These calculated values have been blurred a little, so none is exact.

We report the approximate HSE06 + spin-orbit coupling segregation energy ΔE_seg vs. bulk for the Si/amorphous Zr0.50Si0.50 interface (sample 2) with B in place of Si at site 2 of layer 2 (neighboring atoms: 1 Zr and 4 Si) as -0.90 eV.
In the approximate DFT-r2SCAN description of interstitial In (In_i) diffusion in anatase titanium dioxide (3+ charge state), the energy barrier for three-dimensional migration is 0.52 eV.
In the approximate DFT-r2SCAN description of S in the Pt matrix (T = 850 K), the Gibbs energy of GB segregation is about -1.42 eV.
For the trap level E_t − E_v (5+/4+) of a N substitutional on O next to H in an interstitial position (N_O–H_i) in cubic yttria (remark: the host may rearrange around N_O–H_i(+5); N_O–H_i(+5) may not be converged), approximate DFT-HSE06 yields 1.0 eV.
If you need the binding energy E_b for Fermi energy at the valence band edge (energy cost of separating the pair) for B on a lattice site next to P on a lattice site (BC–PC) in diamond (carbon), approximate DFT-HSE06 gives about 0.9 eV.
With the approximate DFT-HSE06 functional, the interface segregation energy with respect to a bulk-like site in GaAs for a substitutional Zn impurity (Al or Ga site) at the AlAs/GaAs(001) interface (1.56×10¹⁴ per cm²) works out to about 0.0 eV.
Within the approximate PBE0 approximation, the trap level E_t − E_v (2+/+) for a N substitutional on O next to a Sc substitutional on Hf (NO–ScHf) in ordered Hf0.5Zr0.5O2 (Pc, monoclinic, an ordered alloy) takes the value about 2.10 eV.
Q: What is the approximate DFT-r2SCAN segregation energy at the most favourable site for Ta in the W matrix (T = 650 K)? A: about -0.51 eV.
Approximate DFT-HSE06 | a La substitutional on Al next to a Ti substitutional on Al (LaAl–TiAl) in sapphire (aluminum oxide) | binding energy E_b for neutral defects (energy cost of separating the pair) | about 0.27 eV
Checked the approximate r2SCAN+rVV10 W_sep for tetragonal MoO2(100) on a PrAlO3(10-14) substrate (remark: this method failed a lab check: work of separation) and got 1.22 J m-2.
Note on a F substitutional on O next to an In substitutional on Sn (FO–InSn) in rutile tin dioxide: binding energy E_b for Fermi energy at the valence band edge (energy cost of separating the pair) with approximate DFT-HSE06 is about 0.1 eV.
At the approximate HSE06 + spin-orbit coupling level, the conduction band offset (Hg0.3125Cd0.6875S0.0625Te0.9375 relative to Hg0.5625Mg0.4375Se0.125Te0.875) for the Hg0.5625Mg0.4375Se0.125Te0.875/Hg0.3125Cd0.6875S0.0625Te0.9375 heterojunction (substrate: CdTe(001)) is -0.1 eV.
The trap depth E_c − E_t (+/0) for B on the N site next to a vacant N site (BN–VN) in hexagonal boron nitride, according to approximate DFT-HSE06, is 3.55 eV.
If you need the binding energy E_b for Zn_Ga^{-} + Va_Ga^{-} → (Zn_Ga-Va_Ga)^{2-} (energy cost of separating the pair) for a Zn substitutional on Ga next to a vacant Ga site (ZnGa–VGa) in CuAu-I ordered In0.5Ga0.5As (P-4m2, tetragonal, an ordered alloy) (remark: Zn_Ga–v_Ga(-2) is lower with its parts further apart; the host may rearrange around Zn_Ga–v_Ga(-2); Zn_Ga–v_Ga can rearrange into a lower defect; v_Ga can rearrange into a lower defect), approximate DFT-HSE06 gives about 0.21 eV.
For interstitial Ge (Ge_i) diffusion in zircon-type ZrSiO4 (4+ charge state) (remark: r2SCAN's barrier changed by +0.51 eV from the smaller supercell to the larger, so it may not be converged in the cell's size), we find the approximate DFT-HSE06 E_mig along [0 0 1] to be about 1.85 eV.
With approximate DFT-r2SCAN, the 2D migration barrier in the (0 0 1) plane for interstitial Ag (Ag_i) diffusion in GaN (gallium nitride) (1+ charge state) is about 0.71 eV.
Based on approximate r2SCAN+rVV10, the unrelaxed work of separation W_sep for monolayer PtSe2 on ZrTe2 is estimated at 0.4 J m-2.
The approximate HSE06 + spin-orbit coupling functional places the conduction band offset (AlAs0.75P0.25 relative to GaAs0.875P0.125) for the GaP0.125As0.875/AlP0.25As0.75 heterojunction (substrate: GaAs(001)) at 0.0 eV.
